Crystal	Symmetry	System	Method	Result
H dissolved in Co at 900 K	-	-	ML-DFT-r2SCAN	grain boundary segregation free energy -0.20 eV
Ba2ZnTeS5	Cmc21	-	ML-DFT-r2SCAN	r2SCAN electronic dielectric constant 7.53
Mn$_{7}$Pt$_{9}$	I4/mmm	neutral Pt vacancy defect, Pt-rich regime	ML-DFT-r2SCAN	ΔE$_{f}$ 1.91 eV
K$_{3}$AgTe$_{2}$	R$\bar{3}$c	(11$\bar{2}$0) surface plane	ML-DFT-r2SCAN	ionization potential (IP) 3.58 eV